Estimates for ideal, clean interfaces

At the ML-predicted r²SCAN+rVV10 level, the Cu3Ge(001) [Pmmn]/HfSi(210) [Pnma] interface shows a work of interfacial separation of 2.31 J/m². According to ML-predicted r²SCAN+rVV10, I41/amd Zr9S2(001) on Ia-3 Lu2O3(100) (remark: this method failed a lab check: work of separation) has a work of interfacial separation of 2.32 J/m². At the ML-predicted r²SCAN+rVV10 level, the PdHg(101) [P4/mmm]/Ni3C(01-12) [R-3c] interface shows a work of interfacial separation of 3.05 J/m². At the ML-predicted r²SCAN+rVV10 level, the Mo3Si(110) [Pm-3n]/ScAlN2(010) [Pmc2_1] [wurtzite (10-10)] interface (remark: this method failed a lab check: work of separation) shows a work of interfacial separation of 3.02 J/m². According to ML-predicted r²SCAN+rVV10, the Sb(0001) [R-3m]/Cs2TeBr6(111) [Fm-3m] interface (remark: this method failed a lab check: work of separation) has a work of interfacial separation of 0.23 J/m². According to ML-predicted r²SCAN+rVV10, the CoGa(110) [Pm-3m]/SrGa4(112) [I4/mmm] interface has a work of interfacial separation of 1.98 J/m². At the ML-predicted r²SCAN+rVV10 level, the TaC(100) [Fm-3m]/NbRuSb(110) [F-43m] interface (remark: this method failed a lab check: work of separation) shows a work of interfacial separation of 2.18 J/m². According to ML-predicted r²SCAN+rVV10, Im-3m Ta(110) on P21/c Ca3WO6(010) (remark: this method failed a lab check: work of separation) has a work of interfacial separation of 2.38 J/m². At the ML-predicted r²SCAN+rVV10 level, the Mo(100) [Im-3m]/NaF(100) [Fm-3m] interface (remark: this method failed a lab check: work of separation) shows a work of interfacial separation of 1.39 J/m². According to ML-predicted r²SCAN+rVV10, the LaNi2(100) [Fd-3m]/Ca3BN3(110) [P4/mmm] interface (remark: this method failed a lab check: work of separation) has a work of interfacial separation of 1.63 J/m². At the ML-predicted r²SCAN+rVV10 level, the CoPt(001) [P4/mmm]/ZrIr3(100) [Pm-3m] interface shows a work of interfacial separation of 4.97 J/m². According to ML-predicted r²SCAN+rVV10, the Hf(0001) [P6_3/mmc]/Zr5Ge3(10-10) [P6_3/mcm] interface has a work of interfacial separation of 3.71 J/m².